## La2OS2 [P4/nmm], Zr on La's site
ML-hybrid DFT (HSE06) results
remark: further charges may be stable
E(0/-1) - E_VBM: 2.53 eV

## NaCuTiS₃ [Pnma], Nb atom occupying a Ti lattice site
ML-r²SCAN with HSE06 band edges results
remark: further charges may be stable
E(0/-1) - E_VBM: 0.94 eV

## HgBe₃S₄ [R3m], vacant S site
ML-r²SCAN with HSE06 band edges results
remark: further charges may be stable
E(0/-1) - E_VBM: 2.06 eV

## double perovskite La₂ZnPtO₆, Al atom occupying a Zn lattice site
ML-DD-RSH-CAM results
remark: further charges may be stable
E(0/-1) - E_VBM: 3.22 eV